Estimates, from a fitted model

# ML-estimated Young's modulus E [GPa]; ML-estimated ΔH_f [eV per atom]; ML-estimated melting point [K]; ML-estimated volume per atom V₀ [Å³]
ZrTaCN 451 -1.35 3343 11.44
HfBrTa0.96Co0.04TiCeC5 (Fm-3m) 215 -0.81 2336 13.81
LaNi$_{4.97}$Pd$_{0.03}$ 162 -0.27 1604 14.39
Pr$_{0.4}$Y$_{1.6}$O$_{3}$ 171 -3.89 2500 15.21
SnC$_{4}$N$_{6}$ 28.3 0.39 602 16.12
Ti$_{0.49}$Zr$_{0.51}$B$_{2}$ (P6/mmm, no. 191) 548 -1.08 3389 9.38
ZrSi$_{2}$MoPdC$_{5}$ 201 -0.15 1933 11.97
In$_{3}$Si$_{9}$B$_{36}$C 288 -0.04 1825 10.24
EuMnAsO 90 -1.85 1586 18.57
PbBi$_{0.01}$Te$_{0.99}$ (Fm$\bar{3}$m, no. 225) 60 -0.36 1187 33.2
AgH$_{6}$BrS$_{2}$ 16.8 -0.27 411 14.42
Si0.71Ga0.29 123 0.00 875 18.91
CrC$_{4}$BrO$_{5}$ 23.4 -1.02 756 17.50
CGa$_{0.0325}$Hf$_{0.11}$N$_{0.6175}$V$_{0.24}$ 108 -0.16 1440 13.03
Ti$_{5}$Si$_{2}$C$_{3}$ 327 -0.89 2435 12.29
TiRe$_{3}$O$_{8}$ (Ia$\bar{3}$, no. 206) 285 -2.01 1838 10.66
Mn$_{2}$GaB$_{2}$ 226 -0.35 1546 9.61
Ta$_{0.48}$Nb$_{0.52}$Os 279 -0.27 2794 15.87
BiCdOTe 51 -0.75 1002 23.3
CrAlMo 261 -0.15 1853 14.07
Zr$_{1.3}$Ti$_{0.7}$CSe 242 -1.30 2545 15.34
Eu$_{2}$SnNi$_{9}$ (P6/mmm, no. 191) 145 -0.29 1522 14.60
Mn$_{1.88}$Ru$_{0.12}$P 183 -0.55 1451 12.59
Yb$_{3}$NbO$_{7}$ 197 -3.53 2368 12.65